Estimates, from a fitted model

For each compound: ML-estimated thermal conductivity [W m⁻¹ K⁻¹]; ML-estimated coefficient of thermal expansion [10⁻⁶/K]; ML-estimated enthalpy of formation from the elements [eV/atom]
Rb4Co2Bi2Te4S3 | 0.64 23.5 -0.71
potassium lead chloride K4PbCl6 | 0.69 35.6 -1.92
Na2CuHfF8 | 1.77 16.4 -3.20
Ag8SiO6 | 1.07 13.3 -0.73
hafnium niobium arsenide Hf0.17Nb0.83As | 6.6 8.4 -0.79
triclinic FeSi2HO6 (P-1) | 5.5 8.2 -2.44
cubic titanium rhodium antimonide TiRhSb (F-43m) | 14.4 8.7 -0.88
LaPSe2O | 1.67 14.0 -1.84
NdCuSeO | 2.22 13.5 -2.16
rhombohedral rubidium lead chloride Rb4PbCl6 (R-3c) | 0.463 36.5 -1.93
Rb2Na14Zr3O14 | 1.81 20.9 -2.26
Tl3As0.8Se3S0.2 | 0.291 24.0 -0.31
rubidium titanium tin telluride Rb3Ti2.3Sn0.7Te11 | 0.51 27.1 -0.72
KInO2 | 5.9 13.7 -1.87
thallium aluminum fluoride Tl0.3Al0.7F3 | 4.12 19.9 -3.36
Ga1.96Sn0.04O3 | 10.1 6.2 -2.25
cubic lanthanum scandium oxide La3Sc5O12 (Ia-3d) | 5.1 9.2 -3.90
magnesium scandium bismuth oxide MgScBiO4 | 2.64 8.6 -2.67
rhenium tungsten carbide Re0.64W0.36C | 36.5 4.9 -0.11
strontium dysprosium iron oxide Sr4DyFe3O10 | 3.08 10.0 -2.71
ZnGa2S2Se2 | 3.41 8.9 -0.89
terbium aluminum sulfide TbAlS | 15.7 12.2 -1.54
trigonal intermetallic BaMg2In2 (P-3m1) | 21.4 18.8 -0.37
CaMo6Se8 (R-3) | 1.51 14.1 -0.77